# Values estimated by a neural network for materials that may not exist

[ML-r2SCAN meta-GGA] Ni₂MoAg (No. 123): reflectance (λ = 650 nm) = 63.4 %
[ML-r2SCAN meta-GGA] CaCuSi₄Rh₁₀ (No. 47): reflectance (λ = 650 nm) = 60.3 %
[ML-r2SCAN meta-GGA] MgTiCu₂ (No. 123): reflectance (λ = 650 nm) = 51.9 %
[ML-r2SCAN meta-GGA] Ti₂Al₂Sn (No. 17): reflectance (λ = 650 nm) = 51.1 %
[ML-r2SCAN meta-GGA] Sc₃NbGeSi₇ (No. 25): reflectance (λ = 650 nm) = 54.4 %
[ML-r2SCAN meta-GGA] VZnIrLu (No. 216): reflectance (λ = 650 nm) = 52.7 %
[ML-r2SCAN meta-GGA] LaTaRuAs₂ (No. 119): reflectance (λ = 650 nm) = 46.0 %
[ML-r2SCAN meta-GGA] YZr₃Pt₂ (No. 26): reflectance (λ = 650 nm) = 52.4 %
[ML-r2SCAN meta-GGA] La₂Zr₂Al₃Pd (No. 139): reflectance (λ = 650 nm) = 57.5 %
[ML-r2SCAN meta-GGA] La₆Mg₂CoSb₃Rh₁₉ (No. 65): reflectance (λ = 650 nm) = 59.2 %
[ML-r2SCAN meta-GGA] Sr₉Ni₂PdPt₃ (No. 100): reflectance (λ = 650 nm) = 54.8 %
[ML-r2SCAN meta-GGA] YLaAgAu (No. 216): reflectance (λ = 650 nm) = 51.9 %
[ML-r2SCAN meta-GGA] Ba₃Y₃Ir₈Pt₂Rh₈ (No. 1): reflectance (λ = 650 nm) = 64.6 %
[ML-r2SCAN meta-GGA] Pd₂Co₃In₉ (No. 63): reflectance (λ = 650 nm) = 53.6 %
[ML-r2SCAN meta-GGA] CaY₂ThSc₃Ta₂Al₃ (No. 143): reflectance (λ = 650 nm) = 57.1 %
[ML-r2SCAN meta-GGA] La₅Li₄In (No. 123): reflectance (λ = 650 nm) = 62.9 %
[ML-r2SCAN meta-GGA] ZrVSc (No. 74): reflectance (λ = 650 nm) = 56.9 %
[ML-r2SCAN meta-GGA] PrCa2Si6 (Immm): reflectance (λ = 650 nm) = 50.7 %
[ML-r2SCAN meta-GGA] HfZrTi₂P (No. 164): reflectance (λ = 650 nm) = 54.9 %
[ML-r2SCAN meta-GGA] TiNb₂Rh₉ (No. 123): reflectance (λ = 650 nm) = 63.1 %
[ML-r2SCAN meta-GGA] BaNi₅Ta₇ (No. 44): reflectance (λ = 650 nm) = 57.5 %
[ML-r2SCAN meta-GGA] Y5Ga2Bi2 (Cmce): reflectance (λ = 650 nm) = 45.8 %
[ML-r2SCAN meta-GGA] SrTaZnRhAu₃ (No. 129): reflectance (λ = 650 nm) = 52.7 %
[ML-r2SCAN meta-GGA] Mg₂GaSi (No. 11): reflectance (λ = 650 nm) = 47.5 %
[ML-r2SCAN meta-GGA] O₂Ni₃P (No. 194): reflectance (λ = 650 nm) = 48.6 %
[ML-r2SCAN meta-GGA] Ba₈PdAs₂ (No. 12): reflectance (λ = 650 nm) = 32.4 %
[ML-r2SCAN meta-GGA] Mg₂VPd₃ (No. 123): reflectance (λ = 650 nm) = 64.2 %
[ML-r2SCAN meta-GGA] Hf₆Sc₆Al₃CdN₇ (No. 123): reflectance (λ = 650 nm) = 50.1 %
[ML-r2SCAN meta-GGA] SrRhSn₅ (No. 123): reflectance (λ = 650 nm) = 64.6 %
[ML-r2SCAN meta-GGA] NbNiCu (No. 12): reflectance (λ = 650 nm) = 55.3 %
[ML-r2SCAN meta-GGA] Ga₂₇Pd₂Rh₄ (No. 35): reflectance (λ = 650 nm) = 66.3 %
[ML-r2SCAN meta-GGA] Rh₃BiTe (No. 26): reflectance (λ = 650 nm) = 56.8 %